# Surrogate-model predictions for materials that may not exist

Ga2TeS2 (space group I41md) was studied in ML-r2SCAN+rVV10, where its mean linear CTE at 300 K equals 8.9 ppm/°C.

Within ML-DFT (r2SCAN), Ca2MgAl2GeS8 (space group P-1) is found to have a mean linear CTE at 300 K of 13.1 ppm/°C.

Pd2IrCu3 (space group R-3m) was studied in ML-r2SCAN, quasi-harmonic to first order, where its mean linear thermal expansion coefficient at 300 K from r2SCAN equals 11.4 ppm/°C.

Within ML-DFT (r2SCAN), Sr2TiGeO6 (space group P3112) is found to have a mean linear CTE at 300 K of 9.5 ppm/°C.

SrFe2Si2 (space group I4/mmm) was studied in ML-DFT (r2SCAN), where its mean linear CTE at 300 K equals 11.7 ppm/°C.

Within ML-r2SCAN, quasi-harmonic to first order, Sc16IrC8 (space group P-3m1) is found to have a mean linear thermal expansion coefficient at 300 K from r2SCAN of 7.9 ppm/°C.

Within ML-r2SCAN, quasi-harmonic to first order, Co2Be11 (space group I-43m) is found to have a mean linear thermal expansion coefficient at 300 K from r2SCAN of 9.9 ppm/°C.

Ag2Sb3P2O7F7 (space group P-1) was studied in ML-r2SCAN, quasi-harmonic to first order, where its mean linear thermal expansion coefficient at 300 K from r2SCAN equals 19.5 ppm/°C.

Hf2Cu5SnB (space group I4mm) was studied in ML-r2SCAN, quasi-harmonic to first order, where its mean linear thermal expansion coefficient at 300 K from r2SCAN equals 12.1 ppm/°C.

Within ML-DFT (r2SCAN), Zn4BeO5 (space group Pna21) is found to have a mean linear CTE at 300 K of 4.9 ppm/°C.

Within ML-r2SCAN, quasi-harmonic to first order, ZnAl4As4S (space group R3m) is found to have a mean linear thermal expansion coefficient at 300 K from r2SCAN of 5.4 ppm/°C.

Within ML-DFT (r2SCAN), Zr6Co7Ge16 (space group Fm-3m) is found to have a mean linear CTE at 300 K of 11.0 ppm/°C.

Within ML-r2SCAN, quasi-harmonic to first order, Sr3Ta2O8 (space group C2/c) is found to have a mean linear thermal expansion coefficient at 300 K from r2SCAN of 8.7 ppm/°C.

Ni3TeO6 (space group R3) was studied in ML-r2SCAN+U, where its mean linear CTE at 300 K equals 7.5 ppm/°C.

Within ML-r2SCAN, quasi-harmonic to first order, CoVS4 (space group Pmn21) is found to have a mean linear thermal expansion coefficient at 300 K from r2SCAN of 12.4 ppm/°C.

Within ML-r2SCAN, quasi-harmonic to first order, Mn2Cr3Al4 (space group P-3m1) is found to have a mean linear thermal expansion coefficient at 300 K from r2SCAN of 14.3 ppm/°C.

Within ML-r2SCAN, quasi-harmonic to first order, ZnMn2As2 (space group I-4) is found to have a mean linear thermal expansion coefficient at 300 K from r2SCAN of 9.5 ppm/°C.

YFe3Co3Si4 (space group P42/mcm) was studied in ML-r2SCAN, quasi-harmonic to first order, where its mean linear thermal expansion coefficient at 300 K from r2SCAN equals 9.3 ppm/°C.

Tb2BeC2 (space group I4/mmm) was studied in ML-r2SCAN, quasi-harmonic to first order, where its mean linear thermal expansion coefficient at 300 K from r2SCAN equals 6.8 ppm/°C.

Within ML-r2SCAN+rVV10, quasi-harmonic to first order, Sr19Sm13Bi8O40 (space group P1) is found to have a mean linear thermal expansion coefficient at 300 K from r2SCAN of 7.1 ppm/°C.

BaLa2MgSn3O9 (space group P1) was studied in ML-r2SCAN, quasi-harmonic to first order, where its mean linear thermal expansion coefficient at 300 K from r2SCAN equals 10.3 ppm/°C.

Ti5FeSb2 (space group I4/mcm) was studied in ML-r2SCAN, quasi-harmonic to first order, where its mean linear thermal expansion coefficient at 300 K from r2SCAN equals 10.6 ppm/°C.

Within ML-r2SCAN, quasi-harmonic to first order, SrMn2As2 (space group P63/mmc) is found to have a mean linear thermal expansion coefficient at 300 K from r2SCAN of 12.6 ppm/°C.

Sn4Se3O (space group R3m) was studied in ML-DFT (r2SCAN), where its mean linear CTE at 300 K equals 14.3 ppm/°C.